Surrogate-model predictions

Q: What does ML-estimated HSE06 give for As migration by the vacancy mechanism in SiO2 (P3221) (α-quartz, on O's site, paired with a vacancy of O, charge -1)?
A: The migration barrier is 4.9 eV.

Q: What does estimated r2SCAN give for the -1 state of interstitial As atoms in 4H-SiC?
A: The migration barrier is 1.66 eV.

Q: What does ML-estimated r2SCAN give for substitutional Br on the Ge sublattice diffusing with a Ge vacancy carrying total charge +1 in Ge (Fd-3m) (diamond-cubic)?
A: The activation energy for migration is 1.57 eV.

Q: What does ML-r2SCAN give for interstitial B [-1] in GaSb (zinc-blende)?
A: The energy barrier for diffusion (excluding formation) is 0.71 eV.

Q: What does ML-estimated r2SCAN give for the Si interstitial in charge state +2 in AlN (P63mc) (wurtzite)?
A: The rate-limiting migration barrier is 1.35 eV.

Task: estimate the estimated HSE06 result for N interstitial in the -1 charge state in polar orthorhombic HfO2.
Answer: long-range migration barrier 1.16 eV

Task: estimate the estimated r2SCAN result for interstitially diffusing Br in charge state +1 in bulk 2H-WSe2.
Answer: migration energy 0.98 eV

Task: estimate the ML-predicted HSE06 result for Ti in interstitial configuration, q = +2 in Si (Fd-3m) (diamond-cubic).
Answer: diffusion barrier 1.49 eV

Q: What does estimated r2SCAN give for the F interstitial in charge state -1 in CdTe (F-43m) (zinc-blende)?
A: The migration enthalpy is 1.01 eV.

Q: What does estimated HSE06 give for mobile interstitial Ta in charge state +4 in Cu2O (Pn-3m) (cuprite)?
A: The long-range migration barrier is 0.98 eV.

Q: What does ML-predicted HSE06 give for the +2 state of Ta atom at an interstitial site in MoS2 (P63/mmc) (bulk 2H)?
A: The migration barrier is 1.65 eV.

Q: What does estimated HSE06 give for the P interstitial [+3] in TiO2 (rutile)?
A: The migration barrier is 1.45 eV.

Task: estimate the estimated r2SCAN result for Mn on the Si site paired with a Si vacancy in NiSi2 (fluorite-type).
Answer: diffusion barrier 1.79 eV

Q: What does ML-estimated r2SCAN give for the 0 state of interstitial Nb in InP (F-43m) (zinc-blende)?
A: The diffusion barrier is 1.32 eV.

Q: What does ML-estimated HSE06 give for the 0 state of Al_int in SiGe (F-43m) (ordered zinc-blende)?
A: The energy barrier for diffusion (excluding formation) is 1.49 eV.

Q: What does ML-predicted r2SCAN give for Cd_Pt–V_Pt pair in fcc Pt?
A: The long-range migration barrier is 1.56 eV.

Task: estimate the ML-predicted HSE06 result for Co(i)(-1) in Si2N2O (orthorhombic).
Answer: migration barrier 0.57 eV

Q: What does estimated r2SCAN give for the +2 state of Te(O) diffusing via V(O) in ZrSiO4 (zircon-type)?
A: The diffusion barrier is 3.32 eV.

Q: What does surrogate r2SCAN give for the interstitial Lu atom carrying total charge +1 in C (Fd-3m) (diamond-cubic)?
A: The migration barrier is 2.94 eV.

Q: What does estimated r2SCAN give for migration of interstitial Fe in LaAlO3 (R-3c) (rhombohedral, charge +2)?
A: The migration energy is 2.14 eV.

Q: What does surrogate r2SCAN give for vacancy-mediated Be_Zn (V_Zn partner) with charge -2 in ZnSe (zinc-blende)?
A: The migration enthalpy is 1.49 eV.

Q: What does ML-r2SCAN give for interstitial N diffusion in ZnO (P63mc) (wurtzite, charge -1)?
A: The migration barrier is 1.7 eV.

Task: estimate the surrogate HSE06 result for Se on O moving with a neighbouring V_O with charge +2 in ZrO2 (monoclinic).
Answer: energy barrier for diffusion (excluding formation) 2.52 eV

Task: estimate the ML-estimated r2SCAN result for the 0 state of interstitially diffusing O in GaAs (F-43m) (zinc-blende).
Answer: activation energy for migration 1.9 eV